Estimated by a model fitted to DFT

Task: estimate the estimated HSE06 result for the Ba_Si substitutional defect adjacent to a single F interstitial in silicon (remark: shallow levels aren't counted).
Answer: +2/+1 level relative to the VBM 0.06 eV

Q: What does ML-predicted HSE06 give for a vacant molybdenum site next to an O_i interstitial in bulk 2H-MoS2 (remark: shallow levels aren't counted)?
A: The 0/-1 level, VBM-referenced is 0.4 eV.